Estimates from a network trained on simulations for real and hypothetical materials (not simulated directly)

We ran ML-PBEsol + SOC on Ca16Cr7Pd21Au24 in #229 and found that its resistivity ρ at 300 K is 33.8 uOhm cm.
When the (0001) surface of TlBO2 in R-3c is calculated with ML-r²SCAN, the VBM depth below vacuum is 5.28 eV.
When migration of the yttrium vacancy in YDySeO6 in #163 (ion charge: 3, path: the easiest) is calculated with ML-r2SCAN+U on a learned potential's paths, the migration energy barrier is 2.92 eV.
When the (0 1 1) facet of Na3Sn2Ge2H9S11O3 in #4 is calculated with ML-r2SCAN+rVV10, the surface energy per unit area is 0.31 J/m².
We ran ML-r2SCAN+rVV10 on Sr3(BSe3)2 in #167 (absolute temperature 300 K) and found that its monoisotopic lattice thermal conductivity is 0.64 W/mK.
When Pt6CuZn5 in #71 is calculated with ML-r²SCAN, the bare plasma frequency ωpl is 6.58 eV.
We ran ML-r²SCAN on the (1 0 0) facet of SrSiN2 in #62 and found that its surface energy per unit area is 1.15 J/m².
When Al vacancy in Hg2Ge2AlP3 in C2 is calculated with ML-r2SCAN with HSE06 band edges (remark: further charges may be stable), the charge-state transition level (0/1−) referenced to the VBM is 0.19 eV.
We ran an ML model of the study of a defect (r2SCAN, against HSE06's band edges) on interstitial carbon (C(i)) in BeAlBO4 in #7 (remark: further charges may be stable) and found that its defect formation enthalpy at mid-gap EF under the growth conditions most favourable to the defect is 6.63 eV.
When Lu2Ti4O11 in #15 is calculated with ML-r²SCAN, the static relative permittivity is 29.1.
When the (10-14) surface of La2Nd2MnTe2Au in R-3m is calculated with ML-r²SCAN, the surface energy per unit area is 0.69 J/m².
We ran ML-HSE06 + SOC on Al0.1875Ga0.8125Sb/In0.375Ga0.625As0.8125Sb0.1875 on AlSb(001) (remark: this method failed a lab check) and found that its VBO (first layer relative to the second layer) is 0.12 eV.
We ran ML-r²SCAN on the (2 0 1) facet of Hf6Zr3Zn12Cu4Au8 in #12 and found that its surface energy per unit area is 1.61 J/m².
When amorphous gallium-arsenic-tellurium-selenium (25 at.% Ga, 8 at.% As, 56 at.% Te and 11 at.% Se) is calculated with an ML model of a learned potential, the specific mass is 5.19 g/cm^3.
We ran ML-r2SCAN+U+rVV10 on the (100) surface of CuTiO3 in P21/c and found that its VBM depth below vacuum is 6.69 eV.
When Co3P in P-3m1 is calculated with ML-r²SCAN, the bulk modulus B is 216 GPa.